{"formula": "TiNbAu2", "sg": "Cmmm", "case": "(1 3 1) facet", "xc": "ML-r2SCAN", "WF [eV]": 4.42}
{"formula": "Er2YbS4", "sg": "Pnma", "case": "(0 0 1) facet", "xc": "ML-r²SCAN+rVV10", "WF [eV]": 3.81}
{"formula": "La3Y15HfGe12", "sg": "Cmce", "case": "(110) surface", "xc": "ML-r2SCAN", "WF [eV]": 3.15}
{"formula": "Zr3BiO", "sg": "Pm-3m", "case": "(1 1 0) facet", "xc": "ML-r2SCAN", "WF [eV]": 3.30}
{"formula": "LaCu9Al4", "sg": "I4/mcm", "case": "(1 0 0) facet", "xc": "ML-r2SCAN", "WF [eV]": 3.83}
{"formula": "ZrNbSi", "sg": "I4/mmm", "case": "(1 0 5) facet", "xc": "ML-r2SCAN", "WF [eV]": 3.86}
{"formula": "TiV2", "sg": "Fmmm", "case": "(1 1 1) facet", "xc": "ML-r²SCAN+rVV10", "WF [eV]": 3.81}
{"formula": "Mo2RuB2", "sg": "Pnnm", "case": "(0 1 0) facet", "xc": "ML-r2SCAN", "WF [eV]": 4.88}